Estimates, from a fitted model

Columns: ML-estimated elastic stiffness constant C11 [GPa]; ML-estimated energy of formation [eV per atom]
potassium nickel cobalt chloride (KNi0.8Co0.2Cl3) = 41 -1.54
cobalt vanadium oxide (Co0.7V2.3O4) = 280 -2.34
TiSr0.04Ca0.96O3 = 310 -3.45
Ho-Nd compound Ho0.7Nd0.3 = 68 -0.06
yttrium cobalt tin oxide (YCo2Sn2O) = 210 -1.00
PbMg0.1Nb0.9O3 = 160 -2.29
NiH2 (P42/mnm) = 210 0.00
Nb-Ti-Mn compound NbTiMn = 230 -0.13